Estimates, from a fitted model

Columns: ML-estimated direct band gap [electron volts]; ML-estimated melting temperature T_m [kelvin]; ML-estimated Debye temperature Θ_D [K]
Ru$_{2}$Dy$_{5}$O$_{12}$ [C2/m, No. 12]: 1.27 2156 420
GeTe$_{0.04}$Se$_{0.96}$: 0.93 850 220
Sn$_{3.6072}$Ge$_{0.4008}$P$_{2.92}$: 0.81 842 267
Ca3.5La0.5Bi3: 0.57 1616 193
LaSi$_{2}$As$_{2}$: 0.98 1551 326
PdK$_{2}$Si$_{2}$: 1.52 1038 240